Estimates for ideal, clean interfaces

{"compound": "hexagonal MgB2(10-10)/cubic Mo(110) stack", "method": "ML-predicted r2SCAN+rVV10", "work of separation [J/m²]": 5.02}
{"compound": "tetragonal InGaP2(100) [zincblende (110)]/hexagonal MoS2(0001) stack", "method": "ML-predicted r2SCAN+rVV10", "work of separation [J/m²]": 0.28}
{"compound": "Rh(001) on Ca-ended CaTiO3(010) (orthorhombic perovskite structure)", "method": "ML-predicted r2SCAN+rVV10", "remark": "this method failed a lab check: a work of adhesion's change between two substrates", "work of separation [J/m²]": 1.31}
{"compound": "Fm-3m TbAs(100) on Pnma LaYO3(100)", "method": "ML-predicted r2SCAN+rVV10", "remark": "this method failed a lab check: work of separation", "work of separation [J/m²]": 0.99}